Machine-learning estimates, not calculations

{"compound": "4H-SiC", "system": "Au on C's site next to Sc on Si's site", "method": "estimated HSE06", "binding energy associated with Au_C(+2) + Sc_Si(0) + h⁺ → Au_C–Sc_Si(+3) [eV]": 1.61}